Rough figures, taken from calculations and perturbed at random

Q: What does approximate HSE06 give for the Ta_Hf-V_Hf pair [-3] in HfO2 [Pca21] (polar orthorhombic)?
A: The migration barrier (along [0 0 1]) is 2.7 eV.

Task: estimate the approximate HSE06 result for substitutional O on the C site in the first coordination shell of the As_Si substitutional defect in 4H-SiC [P63mc].
Answer: thermodynamic charge transition level (+3/+2) from the valence band -0.13 eV

Task: estimate the approximate r2SCAN result for the +4 state of interstitial Ge in θ-Al2O3 (remark: In r2SCAN a form with the displaced host atom further from the guest, or the host further rearranged, lies up to 0.2 eV below the lowest compact form).
Answer: migration enthalpy (along [0 1 0]) 1.49 eV

Task: estimate the approximate HSE06 result for yttrium at an aluminum site next to an yttrium atom occupying an aluminum site in 2H-AlN.
Answer: binding energy of the 0 complex -0.6 eV

Task: estimate the approximate r2SCAN result for the interstitial Br atom, q = -1 in Ga2O3 [C2/m] (β-phase) (remark: In r2SCAN a form with the displaced host atom further from the guest, or the host further rearranged, lies up to 0.2 eV below the lowest compact form).
Answer: migration barrier (along [0 1 0]) 1.13 eV

Task: estimate the approximate HSE06 result for substitutional S on the N site next to B occupying one Ga site in wurtzite GaN [P63mc].
Answer: binding energy (positive if they attract) (Fermi level at the valence band's top) 0.48 eV